NH4P3O8 (space group P21/m) / ML-r2SCAN+rVV10 shifted to the HSE06 gap / ideal solar conversion efficiency of a 0.5 micron thick PV cell without phonon-assisted absorption 0.0 %
Cs6K3Er3Ge2I24 (space group Fm-3m) / ML-r2SCAN+rVV10 shifted to the HSE06 gap / ideal solar conversion efficiency of a 0.5 micron thick PV cell without phonon-assisted absorption 17.4 %
hexagonal KErSe2 (space group P6_3/mmc, #194) / ML-r2SCAN+rVV10 shifted to the HSE06 gap / ideal solar conversion efficiency of a 0.5 micron thick PV cell without phonon-assisted absorption 0.3 %
rhombohedral Mn2GaFe3O8 (space group R-3m, #166) / ML-r2SCAN+U shifted to the HSE06 gap / ideal solar conversion efficiency of a 0.5 micron thick PV cell without phonon-assisted absorption 8.3 %
C28H24N6AlO4S4 (space group P-1) / ML-r2SCAN+rVV10 shifted to the HSE06 gap / ideal solar conversion efficiency of a 0.5 micron thick PV cell without phonon-assisted absorption 16.7 %
magnetoplumbite-type PbGa12O19 / ML-r2SCAN shifted to the HSE06 gap / ideal solar conversion efficiency of a 0.5 micron thick PV cell without phonon-assisted absorption 0.0 %
monoclinic Na5CaTaAs4 (space group Cc, #9) / ML-r2SCAN shifted to the HSE06 gap / ideal solar conversion efficiency of a 0.5 micron thick PV cell without phonon-assisted absorption 20.6 %
orthorhombic Ti6CdCoSnO14 (space group Imma, #74) / ML-r2SCAN+U shifted to the HSE06 gap / ideal solar conversion efficiency of a 0.5 micron thick PV cell without phonon-assisted absorption 25.1 %
tetragonal CoAlRhO4 (space group P4_122, #91) / ML-r2SCAN+U shifted to the HSE06 gap / ideal solar conversion efficiency of a 0.5 micron thick PV cell without phonon-assisted absorption 0.6 %
K2Na4Zn2O5 (space group P42/mnm) / ML-r2SCAN+U shifted to the HSE06 gap / ideal solar conversion efficiency of a 0.5 micron thick PV cell without phonon-assisted absorption 3.2 %
Cs3KNa2Br6 (space group C2/m) / ML-r2SCAN+rVV10 shifted to the HSE06 gap / ideal solar conversion efficiency of a 0.5 micron thick PV cell without phonon-assisted absorption 0.0 %
trigonal GeAt2 (space group P-3m1, #164) / ML-r2SCAN+rVV10 shifted to the HSE06 gap / ideal solar conversion efficiency of a 0.5 micron thick PV cell without phonon-assisted absorption 19.6 %
monoclinic K2CuF4 (potassium tetrafluorocuprate(II)) (space group P2_1/c, #14) / ML-r2SCAN shifted to the HSE06 gap / ideal solar conversion efficiency of a 0.5 micron thick PV cell without phonon-assisted absorption 0.1 %
Sc3TcO8 (space group P21/c) / ML-r2SCAN shifted to the HSE06 gap / ideal solar conversion efficiency of a 0.5 micron thick PV cell without phonon-assisted absorption 17.2 %
monoclinic LiSr3BiO6 (space group C2/c, #15) / ML-r2SCAN shifted to the HSE06 gap / ideal solar conversion efficiency of a 0.5 micron thick PV cell without phonon-assisted absorption 0.1 %
monoclinic RbLaSiS4 (space group P2_1/m, #11) / ML-r2SCAN+rVV10 shifted to the HSE06 gap / ideal solar conversion efficiency of a 0.5 micron thick PV cell without phonon-assisted absorption 0.2 %
monoclinic CaTi(PO4)2 (space group C2/c, #15) / ML-r2SCAN shifted to the HSE06 gap / ideal solar conversion efficiency of a 0.5 micron thick PV cell without phonon-assisted absorption 0.0 %
K3ScBr6 (space group P21/c) / ML-r2SCAN+rVV10 shifted to the HSE06 gap / ideal solar conversion efficiency of a 0.5 micron thick PV cell without phonon-assisted absorption 0.0 %
La3TaO7 (space group Cmcm) / ML-r2SCAN shifted to the HSE06 gap / ideal solar conversion efficiency of a 0.5 micron thick PV cell without phonon-assisted absorption 0.0 %
monoclinic KLa(NH2)4 (space group Cc, #9) / ML-r2SCAN shifted to the HSE06 gap / ideal solar conversion efficiency of a 0.5 micron thick PV cell without phonon-assisted absorption 0.0 %
monoclinic Sr2AlSbO5 (space group P2_1, #4) / ML-r2SCAN shifted to the HSE06 gap / ideal solar conversion efficiency of a 0.5 micron thick PV cell without phonon-assisted absorption 0.0 %
MgP4O11 (space group P-1) / ML-r2SCAN+U shifted to the HSE06 gap / ideal solar conversion efficiency of a 0.5 micron thick PV cell without phonon-assisted absorption 0.0 %
triclinic Ra4Co3NbO12 (space group P1, #1) / ML-r2SCAN+U shifted to the HSE06 gap / ideal solar conversion efficiency of a 0.5 micron thick PV cell without phonon-assisted absorption 8.4 %
monoclinic Gd2NiCoO6 (space group P2_1/c, #14) / ML-r2SCAN+U shifted to the HSE06 gap / ideal solar conversion efficiency of a 0.5 micron thick PV cell without phonon-assisted absorption 17.6 %
triclinic Ca9NpU2Mn2CrS18 (space group P-1, #2) / ML-r2SCAN+rVV10 shifted to the HSE06 gap / ideal solar conversion efficiency of a 0.5 micron thick PV cell without phonon-assisted absorption 17.8 %
Rb4Ba2SnP4 (space group Cc) / ML-r2SCAN+rVV10 shifted to the HSE06 gap / ideal solar conversion efficiency of a 0.5 micron thick PV cell without phonon-assisted absorption 26.5 %
monoclinic Ba2Au2Se2S (space group C2/m, #12) / ML-r2SCAN+rVV10 shifted to the HSE06 gap / ideal solar conversion efficiency of a 0.5 micron thick PV cell without phonon-assisted absorption 26.4 %
orthorhombic Ba6Zr4Sn2O21 (space group Imma, #74) / ML-r2SCAN shifted to the HSE06 gap / ideal solar conversion efficiency of a 0.5 micron thick PV cell without phonon-assisted absorption 2.7 %
HfSe2Br2 (space group C2/m) / ML-r2SCAN+rVV10 shifted to the HSE06 gap / ideal solar conversion efficiency of a 0.5 micron thick PV cell without phonon-assisted absorption 15.3 %
Cs2Sc2As2O (space group C2/m) / ML-r2SCAN+rVV10 shifted to the HSE06 gap / ideal solar conversion efficiency of a 0.5 micron thick PV cell without phonon-assisted absorption 21.4 %
rhombohedral MgSnF6 (magnesium hexafluorostannate) (space group R-3, #148) / ML-r2SCAN shifted to the HSE06 gap / ideal solar conversion efficiency of a 0.5 micron thick PV cell without phonon-assisted absorption 0.0 %
triclinic C6H3CsN2O6 (space group P-1, #2) / ML-r2SCAN+rVV10 shifted to the HSE06 gap / ideal solar conversion efficiency of a 0.5 micron thick PV cell without phonon-assisted absorption 6.3 %